TlY4AlSi2 in I4/mcm by ML-DFT (PBEsol) => predicted band gap 0.00 eV
orthorhombic ZnTi₃O in Cmcm by ML-DFT (PBEsol) => predicted band gap 0.00 eV
orthorhombic TaHfGdO₆ in Pna2₁ by ML-r2SCAN meta-GGA => predicted band gap 4.59 eV
Ag2ZnF5 in Cmcm by ML-r2SCAN meta-GGA => predicted band gap 0.00 eV